# Output of a DFT surrogate for materials that may not exist

When Be₀.₉Si₀.₁O₁.₁ on 4H-SiC is calculated with ML-r2SCAN with hybrid band edges (remark: a learned potential made the glass; this method failed a lab check), the electron tunneling barrier is 2.18 eV. We ran ML-r2SCAN with hybrid band edges on TbO₁.₂₉N₀.₁₄ on 4H-SiC (remark: a learned potential made the glass; this method failed a lab check; 4f levels left out) and found that its electron tunneling barrier is -0.19 eV. We ran ML-r2SCAN with hybrid band edges on amorphous Hf0.6Ti0.4O1.45N0.36 on Si (remark: a learned potential made the glass; this method failed a lab check) and found that its electron tunneling barrier is 0.38 eV. We ran ML-r2SCAN with hybrid band edges on Sn₀.₈Zr₀.₂O₁.₂ on GaN (remark: a learned potential made the glass; this method failed a lab check) and found that its electron tunneling barrier is -0.14 eV. When Si₂Dy₂O₇ on 4H-SiC is calculated with ML-r2SCAN with hybrid band edges (remark: a learned potential made the glass; this method failed a lab check; 4f levels left out), the electron tunneling barrier is 1.59 eV. We ran ML-r2SCAN with hybrid band edges on Ti₀.₆Ca₀.₄O₁.₆ on GaN (remark: a learned potential made the glass; this method failed a lab check) and found that its electron tunneling barrier is 1.20 eV. We ran ML-r2SCAN with hybrid band edges on Al₀.₈Nd₀.₂O₁.₅ on monolayer MoS₂ (remark: a learned potential made the glass; this method failed a lab check; 4f levels left out) and found that its electron tunneling barrier is 2.75 eV. We ran ML-r2SCAN with hybrid band edges on Si₀.₇La₀.₃O₁.₈₅ on SiGe (remark: a learned potential made the glass; this method failed a lab check) and found that its electron tunneling barrier is 3.08 eV. When amorphous La0.8Al0.2O1.29N0.14 on monolayer MoTe2 is calculated with ML-r2SCAN with hybrid band edges (remark: a learned potential made the glass; this method failed a lab check), the electron tunneling barrier is 2.77 eV. We ran ML-r2SCAN with hybrid band edges on Ga₀.₅Th₀.₅O₁.₀₇N₀.₄₆ on InSb (remark: a learned potential made the glass; this method failed a lab check) and found that its electron tunneling barrier is 2.32 eV. We ran ML-r2SCAN with hybrid band edges on amorphous Hf2Sc2O7 on Ge (remark: a learned potential made the glass; this method failed a lab check) and found that its electron tunneling barrier is 2.72 eV. We ran ML-r2SCAN with hybrid band edges on amorphous Hf0.9Zr0.1O2 on Si (remark: a learned potential made the glass; this method failed a lab check) and found that its electron tunneling barrier is 1.48 eV. We ran ML-r2SCAN with hybrid band edges on SrO on monolayer MoS₂ (remark: a learned potential made the glass; this method failed a lab check) and found that its electron tunneling barrier is 2.73 eV. When amorphous Be2Ga2O5 on monolayer MoS2 is calculated with ML-r2SCAN with hybrid band edges (remark: a learned potential made the glass; this method failed a lab check), the electron tunneling barrier is 1.52 eV. We ran ML-r2SCAN with hybrid band edges on amorphous Dy2Si2O7 on Ga2AsP (remark: a learned potential made the glass; this method failed a lab check; 4f levels left out) and found that its electron tunneling barrier is 2.36 eV. When Hf₀.₇Ga₀.₃O₁.₈₅ on InAlAs₂ is calculated with ML-r2SCAN with hybrid band edges (remark: a learned potential made the glass; this method failed a lab check), the electron tunneling barrier is 1.46 eV.